a-(MgO)0.72(ZnO)0.28; ML-r²SCAN+rVV10 (remark: a learned potential made the glass); mean number of nearest neighbours around a cation 4.41
a-(HfO2)0.477(TiO2)0.386(La2O3)0.136; ML-r²SCAN+rVV10 (remark: a learned potential made the glass); mean number of nearest neighbours around a cation 6.36
a-(B2O3)0.429(SiO2)0.386(GeO2)0.186; ML-r²SCAN+rVV10 (remark: a learned potential made the glass); mean number of nearest neighbours around a cation 3.41
amorphous Nb55La45 oxide; ML-r²SCAN+rVV10 (remark: a learned potential made the glass); mean number of nearest neighbours around a cation 6.50
a-(GeO2)0.44(ZrO2)0.38(SiO2)0.18; ML-r²SCAN+rVV10 (remark: a learned potential made the glass); mean number of nearest neighbours around a cation 4.91
amorphous Si68Na22B10 oxide; ML-r²SCAN+rVV10 (remark: a learned potential made the glass); mean number of nearest neighbours around a cation 4.13
amorphous Si71B23Zr6 oxynitride with 59% N; ML-r²SCAN+rVV10 (remark: a learned potential made the glass); mean number of nearest neighbours around a cation 3.86
amorphous Sr79Ba11Y10 oxide; ML-r²SCAN+rVV10 (remark: a learned potential made the glass); mean number of nearest neighbours around a cation 5.38
a-(TiO2)0.564(ZrO2)0.331(Bi2O3)0.088(Ga2O3)0.017; ML-r²SCAN+rVV10 (remark: a learned potential made the glass); mean number of nearest neighbours around a cation 5.97
amorphous Al76Mg17Ge7 oxide; ML-r²SCAN+rVV10 (remark: a learned potential made the glass); mean number of nearest neighbours around a cation 4.60
a-(HfO2)0.96(TiO2)0.04; ML-r²SCAN+rVV10 (remark: a learned potential made the glass); mean number of nearest neighbours around a cation 6.42
amorphous Fe81La19 oxide; ML-r²SCAN+rVV10 (remark: a learned potential made the glass); mean number of nearest neighbours around a cation 5.39